Machine-learning estimates, not calculations

Formula	Method	Remark	Work of separation W_sep [J/m^2]
orthorhombic Rh2O3(100) with a rock-salt NdN(100) overlayer	ML-r²SCAN+rVV10	-	3.29
I41/amd YSi2(001) on F-43m InSb(110)	ML-r²SCAN+rVV10	this method failed a lab check: work of separation	0.78
P4/mmm MnPt(001) on P42/mnm TaO2(100)	ML-r²SCAN+rVV10	-	2.21
cubic KMgF3(100) with an orthorhombic CaTiO3(010) overlayer	ML-r²SCAN+rVV10	-	1.85
rhombohedral BaTiO3(11-20) with a fcc Au(111) overlayer	ML-r²SCAN+rVV10	this method failed a lab check: work of separation	0.73
bcc V(110) with a cubic LaRu2(100) overlayer	ML-r²SCAN+rVV10	-	4.17
P4/mbm Hf3Ge2(111) on Cmcm YGe3(010)	ML-r²SCAN+rVV10	-	3.19
tetragonal W5Si3(110) with a fcc Th(111) overlayer	ML-r²SCAN+rVV10	-	3.49
A-type Nd2O3(0001) with a cubic CoSi2(111) overlayer	ML-r²SCAN+rVV10	this method failed a lab check: work of separation	1.76
Ca(111) on Ta-ended Ta2AlC(0001) (211 MAX structure)	ML-r²SCAN+rVV10	this method has passed no lab check, and failed one on pairs that react	2.3
Ti(0001) on Ta-ended Ta2AlC(0001) (211 MAX structure)	ML-r²SCAN+rVV10	this method has passed no lab check, and failed one on pairs that react	5.05
Na(110) on molybdite-type MoO3(100)	ML-r²SCAN+rVV10	this method failed a lab check: a work of adhesion's change between two substrates	2.26